Estimates, from a fitted model

For Ag0.928K1.242Cs0.828YCl6 (R-3, rhombohedral), the room-temperature ML-estimated lattice constant a is 11.8 Angstrom.
# room-temperature ML-estimated lattice constant a for KPrSe4 (P4/nbm, tetragonal)
value = '8.64 Å'
In the case of ZrCo0.6Ir0.4Sb (F-43m), the room-temperature ML-estimated a-axis length is 6.45 Å.